Machine-learning estimates, not calculations

* ZnO, Ar interstitial carrying total charge 0, wurtzite: estimated r2SCAN kinetic barrier to long-range diffusion 0.73 eV